Estimated by a model fitted to DFT

estimated HSE06 gives an empty Mo lattice site paired with the Cl_i defect at nearest-neighbour distance in bulk 2H-MoS2 a complex binding energy with E_F at the valence band's top of 1.9 eV.
ML-estimated HSE06 predicts that a complex of a Fe_Al substitution and substitutional Li on the Al sublattice in α-Al2O3 has a binding energy of the neutral pair of 1.25 eV.